ML estimates for real and hypothetical materials.

[ML-r²SCAN+rVV10] C8H10F3N3O3 (P-1): energy offset between the first and second valence bands = 0.032 eV
[ML-r²SCAN+rVV10] POF (Pna21): energy offset between the first and second valence bands = 0.325 eV
[ML-DFT-r2SCAN] Al2MoO4(SeO3)2 (Pnma): energy offset between the first and second valence bands = 0.001 eV
[ML-DFT-r2SCAN] CaY2Si2S8 (Cc): energy offset between the first and second valence bands = 0.001 eV
[ML-DFT-r2SCAN] LuAl5SeO8 (I-4): energy offset between the first and second valence bands = 0.025 eV
[ML-r²SCAN+rVV10] Na3TaTeS3 (R3m): energy offset between the first and second valence bands = 0.004 eV
[ML-r²SCAN+rVV10] C6H7N5O4S (P21): energy offset between the first and second valence bands = 0.001 eV
[ML-r²SCAN+rVV10] C14H14BrSb3O2 (P21): energy offset between the first and second valence bands = 0.002 eV
[ML-DFT-r2SCAN] BaCo2F8 (C2): energy offset between the first and second valence bands = 0.025 eV
[ML-r²SCAN+rVV10] Si20S2F14 (C2/m): energy offset between the first and second valence bands = 0.283 eV
[ML-r²SCAN+rVV10] C16H12N2O6Zn (P-1): energy offset between the first and second valence bands = 0.047 eV
[ML-r²SCAN+rVV10] C7H8AgTa3O4 (P-1): energy offset between the first and second valence bands = 0.113 eV